Approximate values: calculated results with some random noise added.

For aluminum substituting for hafnium next to fluorine substituting for oxygen in m-hafnia, approximate DFT-HSE06 gives the transition level below conduction band (+1/0) as about 5.29 eV.
Method: approximate DFT-r2SCAN; property: upper bound on the migration barrier (in all three dimensions); structure: vanadium hopping between interstitial positions in ZrO₂ (zirconium dioxide) (P2₁/c, monoclinic, +2 charge state, unpaired electrons: 3); value: 2.78 eV.
Our approximate DFT-r2SCAN estimate of the solute-vacancy binding energy (positive if they attract) for vacancy-mediated platinum diffusion on the titanium sublattice in Ti (titanium) (P6₃/mmc, hcp) is 0.12 eV.
In this work, the binding energy (positive if they attract) (Cl_S(+1) + Nb_W(-1) → Cl_S–Nb_W(0)) for chlorine substituting for sulfur next to niobium substituting for tungsten in 2H-tungsten disulphide at the approximate DFT-HSE06 level is about 1.1 eV.
This section concerns vacancy-mediated vanadium diffusion on the nickel sublattice in Ni (nickel) (Fm-3m, fcc), whose top of the highest hop in which the guest moves in approximate DFT-r2SCAN is 1.1 eV.
If approximate DFT-r2SCAN is used for CrFe on amorphous Al2O3 (remark: a learned potential made the glass), the resulting unrelaxed work of separation is 2.74 J/m².
If you need the valence offset (film less substrate) for a film of Ag₂GeO₃(001) (P2₁2₁2₁) on TiS₃(10-1) (P2₁/m), approximate r²SCAN+rVV10 with HSE06 band edges gives about -0.83 eV.
Q: What is the approximate DFT-r2SCAN top of the highest hop in which the guest moves for vacancy-mediated manganese diffusion on the platinum sublattice in Pt (platinum) (Fm-3m, fcc) (remark: In r2SCAN the guest polarises the host, so that the supercell has 16 Bohr magnetons at the lowest form, and 8 at the saddle)? A: about 1.03 eV.
As for the AlN/AlGaN (Al fraction 0.75) interface, strained to Al₀.₇₅Ga₀.₂₅N (0001) (remark: this method failed a lab check: barrier for holes), the hole barrier from the first layer into the second with approximate HSE06 + SOC comes out at about -0.20 eV.
For chlorine substituting for oxygen next to tantalum substituting for zirconium in baddeleyite (zirconium dioxide), the approximate DFT-HSE06 binding energy (positive if they attract) (Cl_O(+1) + Ta_Zr(0) → Cl_O–Ta_Zr(+1)) is about -0.2 eV.
For fluorine hopping between interstitial positions in TiO₂ (titania) (I4₁/amd, anatase, +1 charge state) (remark: At the highest saddle the closed shell isn't the lowest electronic state), we find the approximate DFT-r2SCAN upper bound on the migration barrier (in all three dimensions) to be about 2.6 eV.
Our approximate DFT-r2SCAN estimate of the segregation energy at the deepest site for As in Cu at 800 K is about -0.89 eV.
As for arsenic on the gallium site next to tellurium substituting for arsenic in ZB gallium(III) arsenide, the binding energy (positive if they attract) (Fermi level at the conduction band's bottom) with approximate DFT-HSE06 comes out at about 0.90 eV.
As for the LaInO₃/Sr₀.₅Pb₀.₅HfO₃ interface, strained to Sr₀.₅Pb₀.₅HfO₃ (001), the hole barrier from the first layer into the second with approximate dielectric-dependent hybrid + SOC comes out at -0.76 eV.
The short answer is that the approximate r²SCAN+rVV10 with HSE06 band edges electron barrier for a NdSe(100) (Fm-3m)/CdS(100) (F-43m) stack (remark: this method failed a lab check: a barrier's change between two metals on one substrate; 4f levels left out) is about 0.81 eV.
Based on approximate r²SCAN+rVV10, the work of separation for ScN(100) (Fm-3m)/CaI₂(0001) (P-3m1) is estimated at about 0.02 J/m².
In approximate DFT-r2SCAN, the segregation energy (from the interior of AlAs) associated with the C-on-As substitutional defect at the interface of AlAs on (001)-oriented GaAs (2D concentration of 1.56×10¹⁴ atoms per cm²) is -0.16 eV.
